ML-DFT-r2SCAN predicts that LiNdSiO4 (Pbcn) has an ionic contribution to the dielectric constant of 8.4.
ML-r2SCAN+U and HSE06 predicts that BaCo(TeO4)2 (R-3) has an ionic contribution to the dielectric constant of 7.1.